Neural-network predictions for known or invented materials:

| Crystal | System | Functional | Dissolution energy from the elemental solute [eV] |
|---|---|---|---|
| face-centered cubic metallic silver | dilute Mn solute | ML-DFT-r2SCAN | 0.21 |